{"formula": "ScY₇O₁₂", "sg": "I2₁2₁2₁, #24", "case": "pair of Sc_Y and Y_Sc antisite defects, charge: 0", "xc": "ML-r²SCAN", "antisite pair formation energy (nearby sites) [eV]": -0.1}
{"formula": "AgAuO₂", "sg": "R3̄m, #166", "case": "pair of Ag_Au and Au_Ag antisite defects, charge: 0", "xc": "ML-r²SCAN", "antisite pair formation energy (nearby sites) [eV]": 1.3}
{"formula": "NaGa(SO₄)₂", "sg": "C2/m, #12", "case": "pair of S_Na and Na_S antisite defects, charge: 0", "xc": "ML-r²SCAN", "antisite pair formation energy (nearby sites) [eV]": 6.0}
{"formula": "V12ZnAl3", "sg": "Pmmm", "case": "Zn and Al on each other's sites, charge: 0", "xc": "ML-r²SCAN", "antisite pair formation energy (nearby sites) [eV]": 0.0}
{"formula": "Sr5Sc5Ag4Au6", "sg": "P4/mmm", "case": "Sr and Sc on each other's sites, charge: 0", "xc": "ML-r²SCAN", "antisite pair formation energy (nearby sites) [eV]": 0.4}
{"formula": "CsSn₃Sb₃Au₇", "sg": "P2₁3, #198", "case": "pair of Sn_Sb and Sb_Sn antisite defects, charge: 0", "xc": "ML-r2SCAN+rVV10", "antisite pair formation energy (nearby sites) [eV]": 0.1}
{"formula": "Ta₄SnC₃", "sg": "P6₃/mmc, #194", "case": "pair of Sn_Ta and Ta_Sn antisite defects, charge: 0", "xc": "ML-r²SCAN", "antisite pair formation energy (nearby sites) [eV]": 4.4}
{"formula": "Ba₂Ti₅O₉", "sg": "Pmm2, #25", "case": "pair of Ti_Ba and Ba_Ti antisite defects, charge: 0", "xc": "ML-r2SCAN+U", "antisite pair formation energy (nearby sites) [eV]": 4.9}
{"formula": "Ag₂RhSr₆", "sg": "P4₂/mnm, #136", "case": "pair of Ag_Rh and Rh_Ag antisite defects, charge: 0", "xc": "ML-r²SCAN", "antisite pair formation energy (nearby sites) [eV]": 0.0}
{"formula": "BaPtAs", "sg": "P213", "case": "As and Pt on each other's sites, charge: 0", "xc": "ML-r2SCAN+rVV10", "antisite pair formation energy (nearby sites) [eV]": 2.0}
{"formula": "Sr₂CaMg₂Zn₄N₆", "sg": "P1̄, #2", "case": "pair of Ca_N and N_Ca antisite defects, charge: 0", "xc": "ML-r²SCAN", "antisite pair formation energy (nearby sites) [eV]": 6.4}
{"formula": "Zr₂TaSi", "sg": "P4₂/n, #86", "case": "pair of Zr_Ta and Ta_Zr antisite defects, charge: 0", "xc": "ML-r²SCAN", "antisite pair formation energy (nearby sites) [eV]": 0.7}
{"formula": "Mn₂P", "sg": "Pnma, #62", "case": "pair of P_Mn and Mn_P antisite defects, charge: 0", "xc": "ML-r²SCAN", "antisite pair formation energy (nearby sites) [eV]": 3.7}
{"formula": "Ba₂ScFeSe₅", "sg": "Pnma, #62", "case": "pair of Ba_Sc and Sc_Ba antisite defects, charge: 0", "xc": "ML-r2SCAN+rVV10", "antisite pair formation energy (nearby sites) [eV]": 2.6}
{"formula": "MgZnCdSnHgTe₅", "sg": "P1̄, #2", "case": "pair of Cd_Mg and Mg_Cd antisite defects, charge: 0", "xc": "ML-r2SCAN+rVV10", "antisite pair formation energy (nearby sites) [eV]": -0.2}
{"formula": "HfCu4Al8", "sg": "I4/mmm", "case": "Al and Cu on each other's sites, charge: 0", "xc": "ML-r²SCAN", "antisite pair formation energy (nearby sites) [eV]": 0.4}